Wherever a method is named below, the value is a machine-learned estimate of what it would give, not a calculation or measurement. Some random noise has been added.

Within ML-predicted HSE06, the defect-defect binding energy for a defect pair in Cu2O with Si on the O sublattice next to one H atom in place of a host O atom (remark: all defects neutral) comes to 0.8 eV.
Next is an interface between Hf and Si(001) containing the N interstitial (remark: an idealized interface), where ML-predicted r2SCAN puts the dopant segregation energy (best interface site relative to the semiconductor interior, negative if the interface is preferred) at -2.08 eV.
For a complex of interstitial vanadium and Ca occupying one Ge site at nearest-neighbour separation in SiGe (F-43m), the neutral-pair binding energy expected from ML-predicted HSE06 is 2.11 eV.
In ML-predicted HSE06, the pair binding energy associated with substitutional Li on the Te site and the H_Mo substitutional defect in adjacent positions in the monolayer MoTe2 lattice (remark: all defects neutral) is 1.9 eV.
The predicted relaxed separation energy per unit area for Ag(111) on SrO-ended cubic perovskite-type SrTiO3(001) with an amount of O equivalent to 0.58 ML trapped beneath the film (remark: not checked against measurements), using ML-predicted r2SCAN, is about 0.9 J/m².
The ML-predicted HSE06 result for the binding energy (separated minus paired, all defects neutral) of a pair of adjacent defects in SiGe comprising a single Bi atom replacing Ge and Br substituting for Ge is 1.2 eV.
Checked the ML-predicted HSE06 binding energy for the nearest-neighbour configuration of In on the Zn sublattice and the V_Zn defect in ZnTe (F-43m) (remark: all defects neutral) and got about 2.4 eV.
For the energy of segregation (dopant at the optimal interface site minus dopant in the semiconductor) for the Sb/SiGe(001) interface with Sn at a site normally held by Si (remark: an idealized interface), the ML-predicted r2SCAN value is -0.2 eV.
Turning to Ru at an interstitial site in the first coordination shell of the Au interstitial in zircon, ZrSiO4, the ML-predicted HSE06 binding energy (separated minus paired, all defects neutral) amounts to 2.0 eV.
In this work, the film-substrate work of separation (including relaxation, with the impurity remaining on the surface where it is more stable) for an interface holding 8.8 atoms of H per square nanometre between Ir(001) and Y2O3(110) (bixbyite structure) (remark: not checked against measurements) at the ML-predicted r2SCAN level is 1.02 J/m2.
For reference, the ML-predicted r2SCAN separation energy per unit area (after relaxation, impurity kept on the side that minimizes the energy) for NiAl(110) in contact with Si-ended Ti3SiC2(0001) (312 MAX structure) across an interface containing 1.3e15 B atoms per square centimetre (remark: not checked against measurements) is 1.9 J/m2.
The value we adopt for the ML-predicted HSE06 association energy (energy released on pairing, with all species neutral) of zinc-blende AlAs containing Zn on the Al sublattice and an interstitial Sc atom as nearest neighbours is about 2.9 eV.
Density functional theory with ML-predicted HSE06 puts the pairing energy (isolated neutral defects minus neutral pair, positive if bound) for the Sc interstitial and a single Cl atom replacing S in adjacent positions in the WS2 (P63/mmc) lattice at about 0.33 eV.
The ML-predicted r2SCAN+rVV10 number for the work of separation after relaxation of La2SiO5(100) (X1 oxyorthosilicate structure) covered first with 1.2e15 atoms/cm² of B and then with Cu(111) (remark: this method failed a lab check: a work of adhesion's change between two substrates) is 1.10 J/m².
Applied to Ba occupying one Mg site immediately neighbouring Mn at a site normally held by Mg in MgO (remark: all defects neutral), ML-predicted HSE06 gives the defect-defect binding energy as 0.91 eV.
